Machine-learning estimates for real and hypothetical materials (not calculations)

- a-Ag–Ga–Se (10 at.% Ag, 3 at.% Ga and 87 at.% Se): ML-r2SCAN with HSE06's shift (remark: a learned potential made the glass; this method failed a lab check) estimated Tauc optical gap 0.96 eV
- HgBe2P2 (I4/mmm): ML-HSE06 with spin-orbit coupling where it matters, averaged at 300 K, over all directions avg. m_h* at the HSE06 level 0.315 m₀
- KGaGeS4 (P21): ML-r2SCAN+rVV10 enthalpy of formation -0.92 eV/atom
- Al5 Cu2 Ge5 La1 (C2, no. 5): ML-DFT (PBEsol) compression modulus 82 GPa
- La6 Mo4 Ni8 Te3 (Cmcm, no. 63): ML-r2SCAN+rVV10 shear elastic modulus 33.5 GPa
- CuZn(110) on ScN(001): ML-r2SCAN+rVV10 with HSE06 band edges n-type barrier height -0.10 eV
- Fe3 Mn2 O24 P6 Ta1 (R3, no. 146): ML-r2SCAN+U estimated band gap 2.46 eV
- Pt3CoNi8 (R3m): ML-DFT (r2SCAN) Drude plasma energy ħΩ_p 5.40 eV
- Pd2 Rh2 Y1 Zn2 (P6_3mc, no. 186), (11-20) slab: ML-DFT (r2SCAN) work function 4.21 eV
- orthorhombic TiGe2(111) on top of cubic AlSb(100): ML-r2SCAN+rVV10 (remark: this method failed a lab check) interfacial work of separation 1.24 J m⁻²
- AlP/GaP0.875As0.125 heterostructure, pseudomorphic on AlP(001): ML-HSE06 with spin–orbit coupling (remark: this method failed a lab check) conduction band offset ΔE_c (positive if lower in AlP) 0.58 eV
- Ge7 O16 Ti1 (Immm, no. 71): ML-hybrid DFT (HSE06) estimated band gap 3.75 eV
- 1L BiOCl supported on VTe2: ML-r2SCAN+rVV10 with HSE06 band edges (remark: this method failed a lab check) n-type barrier height 0.18 eV
- amorphous Ga40Sb12Te48: ML-r2SCAN+rVV10 (remark: a learned potential made the glass) formation energy per atom (E_form) -0.22 eV/atom
- Ba1 Mg1 Mo1 O5 (P2_12_12_1, no. 19), (001) slab: ML-DFT (r2SCAN) ionization energy 5.76 eV
- Cl4 K2 Mg1 (Fd-3m, no. 227): ML-r2SCAN+rVV10 shear elastic modulus 7.3 GPa
- Nb2 P6 Ta1 Ti3 (Imm2, no. 44): ML-DFT (r2SCAN) estimated band gap 0.00 eV
- Ga4 La1 V2 (I4/mmm, no. 139), single V ↔ La site swap, charge: 0: ML-DFT (r2SCAN) close anti-site pair energy 2.37 eV
- Cs1 Ge1 Si1 Te3 (P2_1/c, no. 14): ML-r2SCAN+rVV10 compression modulus 15.0 GPa
- As1 B6 N1 P4 (P2_1/c, no. 14): ML-hybrid DFT (HSE06) estimated band gap 1.51 eV
- GaSb/Al0.3125In0.6875As heterostructure, pseudomorphic on InP(001): ML-HSE06 with spin–orbit coupling (remark: this method failed a lab check) conduction band offset ΔE_c (positive if lower in GaSb) -0.62 eV
- monoclinic Ag2SiS3(001)/monoclinic Ta2O5(100) junction: ML-r2SCAN+rVV10 with HSE06 band edges valence band offset ΔE_v (positive if lower in Ta2O5) 2.90 eV
- Ag0.5K0.5NbO3/PbSn0.25Zr0.75O3 heterostructure, pseudomorphic on KTa0.5Nb0.5O3(001): an ML model of a dielectric-dependent hybrid with spin–orbit coupling (remark: this method failed a lab check) valence band offset ΔE_v (positive if lower in PbZr0.75Sn0.25O3) -0.39 eV
- a-SiC (atomic ratio Si:C = 55:45, ρ = 2.253 g/cm³): ML-r2SCAN+rVV10 (remark: a learned potential made the glass) Young's modulus E 155 GPa
- Ba2 Bi2 Dy1 O10 (C2/m, no. 12): ML-DFT (r2SCAN) CBM effective mass 5.3 m₀
- LaUSe2 (R-3m): ML-DFT (r2SCAN) estimated band gap 0.00 eV
- cubic BeSe(111)A/monoclinic XeF4(10-2) junction: ML-r2SCAN+rVV10 with HSE06 band edges valence band offset ΔE_v (positive if lower in XeF4) 1.46 eV
- Ag1 Ga1 S2 (Cc, no. 9): ML-DFT (r2SCAN) ε_∞ 6.32
- Ag2 Cd7 S8 (I-4m2, no. 119): ML-r2SCAN+rVV10 shear elastic modulus 13.8 GPa
- Hg3 Mg1 Te4 (Im-3, no. 204): ML-DFT (r2SCAN) compression modulus 38.5 GPa
- Mn1 Na1 P1 (P4/nmm, no. 129), evaluated at temperature T = 300 K: ML-r2SCAN+rVV10 κ_lat without phonon-isotope scattering 6.7 W/m·K
- Mn2 O6 Pm1 (P-31m, no. 162): ML-hybrid DFT (HSE06) (remark: 4f levels left out) estimated band gap 0.00 eV